Surrogate-model predictions

Pm-3m Pd3Sn(110) on Pbam Bi2Al4O9(010) by ML-r2SCAN+rVV10 (remark: this method failed a lab check: work of separation) → interface separation energy 1.02 J m-2
RuSb2 (101)/BaZrO3 (100) junction by ML-r2SCAN+rVV10 → interface separation energy 1 J m-2
CoGe (100)/ScNbO4 (110) junction by ML-r2SCAN+rVV10 (remark: this method failed a lab check: work of separation) → interface separation energy 1.09 J m-2
C2/m Pt3Si(110) on P6222 NbGe2(10-10) by ML-r2SCAN+rVV10 → interface separation energy 3.21 J m-2
interface between RuAl (110) and YSi (111) by ML-r2SCAN+rVV10 (remark: this method has passed no lab check, and failed one on pairs that react) → work of interfacial separation per unit area 3.08 J m-2
Ti9Se2 (100)/SrO (100) junction by ML-r2SCAN+rVV10 (remark: this method failed a lab check: work of separation) → interface separation energy 1.31 J m-2
RuAl(110) on B-ended AlB2(0001) (aluminium diboride structure) by ML-r2SCAN+rVV10 (remark: this method has passed no lab check, and failed one on pairs that react) → work of interfacial separation per unit area 4.13 J m-2
Ru7B3 (10-10)/Nb3Au (100) junction by ML-r2SCAN+rVV10 → interface separation energy 5.08 J m-2